However they are worded, all statements below give machine-learned estimates of the named method's results, not calculations or measurements. Some random noise has been added.

What does ML-HSE06 give for the pair binding energy for neutral pair from neutral constituents (energy cost of separating the pair) of the F–S complex (Fᵢ–S_{Ge}) in germanium? 1.9 eV.
[ML-HSE06] The binding energy Eb for neutral defects (positive means attraction) for Sn on Si's site next to interstitial Ni in diamond cubic Si (Fd-3m) is about 0.3 eV.
The ML-HSE06 pair binding energy (> 0 is attractive) for neutral defects for an O–Zn defect pair (O(i)–Zn(i)) in Ge is 1.4 eV.
Within the ML-HSE06 approximation, the binding energy of the complex for neutral pair from neutral constituents (positive = bound) for the Cd_Ge–Na_i pair in Ge takes the value 1.48 eV.
The ML-HSE06 functional places the overall cluster binding energy (all species neutral, positive when more stable than the fully separated parts) for a single In3BiV defect in diamond-cubic Ge (Fd-3m) at about 4.4 eV.
For the capture energy (drop in energy on adding one neutral interstitial to the neutral cluster) of a vacancy with three In on neighbouring lattice sites in Ge after capturing the Li_i defect, ML-HSE06 yields 1.1 eV.
Using ML-HSE06, we find that the pair binding energy (neutral defects, positive if bound) for a Zr–H defect pair (Zr_Ge–H_Ge) in zincblende SiGe (long-range-ordered alloy) is 2.3 eV.
Method: ML-HSE06; property: complex binding energy for neutral pair from neutral constituents (positive = bound); structure: Zr<sub>Ge</sub>–Cu<sub>i</sub> in zinc-blende GeSi (alloy in an ordered configuration); value: 0.9 eV.
The ML-HSE06 result for the interstitial-to-cluster binding energy of the complex formed when an extra Hf atom between lattice sites joins a monovacancy with two Sn substituted in its first shell in diamond-cubic germanium (Fd-3m, No. 227) (remark: all defects neutral) is 2.9 eV.
Property: binding energy of the complex (neutral defects, positive if bound); system: Zn on Si's site next to interstitial Sc in diamond cubic Si (Fd-3m); ML-HSE06 value: 2.5 eV.
This section concerns the vacancy–Zr complex (V_Ge–Zr_i) in zinc-blende SiGe (ordered alloy structure), whose binding energy of the complex for neutral pair from neutral constituents (energy cost of separating the pair) in ML-HSE06 is about 2.45 eV.
